Estimated by a model fitted to DFT

- BN, Nb in interstitial configuration in charge state +3, hexagonal: surrogate r2SCAN activation energy for migration 0.71 eV
- Y3Al5O12 (Ia-3d), Ru_int in charge state +4, garnet: ML-r2SCAN migration barrier 1.5 eV
- SiGe, Cr interstitial in charge state +3, ordered zinc-blende: surrogate HSE06 long-range migration barrier 1.25 eV
- AlAs (F-43m), interstitial Nb diffusion, zinc-blende, charge +2: ML-estimated r2SCAN activation energy for migration 1.95 eV
- MgO (Fm-3m), diffusing Re interstitials in charge state +3, rock-salt: surrogate r2SCAN diffusion barrier 1.84 eV
- CaF2 (Fm-3m), +2 state of the Pt interstitial, fluorite-type: ML-estimated r2SCAN migration barrier 2.18 eV
- SnO2 (P42/mnm), S migration by the vacancy mechanism, rutile, on O's site, paired with a vacancy of O, charge 0: estimated r2SCAN kinetic barrier to long-range diffusion 3.05 eV
- β-Si3N4, Sb in interstitial configuration with charge -1: surrogate HSE06 migration enthalpy 0.29 eV
- NiSi2 (Fm-3m), vacancy-mediated Mg diffusion, fluorite-type, on Si's site, paired with a vacancy of Si: ML-predicted r2SCAN hopping barrier for long-range diffusion 2.06 eV
- rutile GeO2, S on interstitial sites, q = +2: ML-predicted HSE06 migration enthalpy 1.64 eV
- ZrN (Fm-3m), P migration by the vacancy mechanism, rock-salt, on Zr's site, paired with a vacancy of Zr: ML-r2SCAN migration enthalpy 3.24 eV
- GaAs (F-43m), interstitial Mn diffusion, zinc-blende, charge +3: estimated HSE06 migration barrier 0.87 eV